LaFe3Bi2PbO9 (Pm) / ML-r2SCAN+U shifted to the HSE06 gap / long-wavelength birefringence: 0.078
ThCo2SiC (Cmcm) / ML-DFT (r2SCAN) / real permittivity ε′ at 633 nm: 5.0
Rb2Pa2O5F2 (P2/m) / ML-r2SCAN shifted to the HSE06 gap with spin–orbit coupling / index of refraction along c at a wavelength of 589 nm: 1.77
Te4GeBi (C2/c) / ML-DFT (r2SCAN) / bulk resistivity × electron mean free path: 34.7 ×10⁻¹⁶ Ω m²